Estimates from a network trained on simulations for known or invented materials

AgScO$_2$(01-12)/PdS(110) junction by ML-r²SCAN+rVV10 (remark: this method failed a lab check) => ideal work of separation (W$_{sep}$) 0.72 J/m2
Pd$_4$S(001)/TiRu(110) junction by ML-r²SCAN+rVV10 (remark: this method failed a lab check) => ideal work of separation (W$_{sep}$) 4.43 J/m2
FeAl$_3$Si$_2$(001)/SnO$_2$(110) junction by ML-r²SCAN+rVV10 (remark: this method failed a lab check) => ideal work of separation (W$_{sep}$) 2.67 J/m2
zinc-blende BN(110)/CuBr(110) junction by ML-r²SCAN+rVV10 (remark: this method failed a lab check) => ideal work of separation (W$_{sep}$) 0.33 J/m2
cubic HfO$_2$(110)/TiNiSn(110) junction by ML-r²SCAN+rVV10 (remark: this method failed a lab check) => ideal work of separation (W$_{sep}$) 2.02 J/m2
YZn(100)/Rb$_2$TeCl$_6$(111) junction, coincidence cell 2 by ML-r²SCAN+rVV10 (remark: this method failed a lab check) => ideal work of separation (W$_{sep}$) 2.10 J/m2
Sr$_3$SnO(110)/FePt(101) junction by ML-r²SCAN+rVV10 (remark: this method failed a lab check) => ideal work of separation (W$_{sep}$) 1.53 J/m2
Ti(10-11)/TlInS$_2$(0001) junction by ML-r²SCAN+rVV10 (remark: this method failed a lab check) => ideal work of separation (W$_{sep}$) 1.68 J/m2
Rh(111)/InGaN$_2$(110) [wurtzite (10-10)] junction by ML-r²SCAN+rVV10 (remark: this method failed a lab check) => ideal work of separation (W$_{sep}$) 2.64 J/m2
CdCl$_2$(0001)/MgO(100) junction by ML-r²SCAN+rVV10 (remark: this method failed a lab check) => ideal work of separation (W$_{sep}$) 0.26 J/m2
PtS(101)/Ta$_2$O$_5$(110) junction by ML-r²SCAN+rVV10 (remark: this method failed a lab check) => ideal work of separation (W$_{sep}$) 0.87 J/m2
ZrH$_2$(101)/PbSe(100) junction by ML-r²SCAN+rVV10 (remark: this method failed a lab check) => ideal work of separation (W$_{sep}$) 0.99 J/m2